Surrogate-model predictions

We ran ML-r²SCAN+rVV10 on a film of tetragonal Nb5Se4(100) on hexagonal TaB2(10-11) and found that its work of separation is 0.9 J/m².
When a film of cubic HoMg(100) on monoclinic Ga2O3(100) is calculated with ML-r²SCAN+rVV10 (remark: this method failed a lab check: work of separation), the work of separation is 2.16 J/m².
When Im-3m Fe(110) on I4/mmm Pt2Si(100) is calculated with ML-r²SCAN+rVV10, the work of separation is 4.48 J/m².
We ran ML-r²SCAN+rVV10 on a film of cubic HoTl(111) on orthorhombic TaNi3(100) and found that its work of separation is 3.11 J/m².
We ran ML-r²SCAN+rVV10 on a film of cubic Nb(100) on hexagonal La(0001) and found that its work of separation is 2.73 J/m².
We ran ML-r²SCAN+rVV10 on a film of cubic HfO2(110) on orthorhombic Ag2O3(010) and found that its work of separation is 2.49 J/m².
We ran ML-r²SCAN+rVV10 on a film of hexagonal Ti(10-11) on hexagonal WSe2(0001) (remark: this method failed a lab check: work of separation) and found that its work of separation is 1.54 J/m².
We ran ML-r²SCAN+rVV10 on a film of tetragonal Pt3Ge(112) on tetragonal Hf5Te4(110) and found that its work of separation is 2.41 J/m².
We ran ML-r²SCAN+rVV10 on a film of cubic VIr3(111) on rhombohedral B6As(0001) (remark: this method failed a lab check: work of separation) and found that its work of separation is 4.3 J/m².
We ran ML-r²SCAN+rVV10 on a film of rhombohedral Ge4As2Te7(0001) on hexagonal CuI(0001)B and found that its work of separation is 0.23 J/m².
When a film of cubic ErMg(111) on cubic Fe4N(100) is calculated with ML-r²SCAN+rVV10, the work of separation is 3.11 J/m².
We ran ML-r²SCAN+rVV10 on I41/amd HfSiO4(110) on P-31m BaSb2O6(11-20) and found that its work of separation is 1.59 J/m².